Surrogate-model predictions for materials that may not exist (not simulated directly):

When melt-quenched amorphous Hf0.61Zr0.2Si0.19O0.8N0.8 is calculated with ML-r2SCAN+rVV10 (remark: a learned potential made the glass), the density is 7.95 g/cm³. When amorphous Al93Y7 oxide is calculated with ML-r2SCAN+rVV10 (remark: a learned potential made the glass), the density is 3.35 g/cm³. When melt-quenched amorphous Hf0.52Zr0.43Al0.05O1.05N0.62 is calculated with ML-r2SCAN+rVV10 (remark: a learned potential made the glass), the density is 7.81 g/cm³. We ran ML-r2SCAN+rVV10 on melt-quenched amorphous Ge0.8Si0.2O2 (remark: a learned potential made the glass) and found that its density is 3.34 g/cm³. We ran ML-r2SCAN+rVV10 on melt-quenched amorphous Si0.78B0.22O0.79N0.73 (remark: a learned potential made the glass) and found that its density is 2.52 g/cm³. We ran ML-r2SCAN+rVV10 on melt-quenched amorphous Ga2O3/TiO2-doped ZnO (7 mol% Ga2O3 and 4.3 mol% TiO2) (remark: a learned potential made the glass) and found that its density is 5.39 g/cm³. We ran ML-r2SCAN+rVV10 on melt-quenched amorphous Si0.89Zr0.11O1.61N0.26 (remark: a learned potential made the glass) and found that its density is 2.65 g/cm³. When amorphous Si80Ni20 oxynitride with 32% N is calculated with ML-r2SCAN+rVV10 (remark: a learned potential made the glass), the density is 2.90 g/cm³. We ran ML-r2SCAN+rVV10 on melt-quenched amorphous Bi2O3/La2O3-doped TiO2 (10.3 mol% Bi2O3 and 4.6 mol% La2O3) (remark: a learned potential made the glass) and found that its density is 5.28 g/cm³. When amorphous Zr16S67Te17 is calculated with ML-r2SCAN+rVV10 (remark: a learned potential made the glass), the density is 3.57 g/cm³. We ran ML-r2SCAN+rVV10 on melt-quenched amorphous In2O3-TeO2-MgO (30.3 mol% TeO2 and 18.2 mol% MgO, balance In2O3) (remark: a learned potential made the glass) and found that its density is 6.27 g/cm³. When amorphous Si94Zr6 oxynitride with 90% N is calculated with ML-r2SCAN+rVV10 (remark: a learned potential made the glass), the density is 3.20 g/cm³.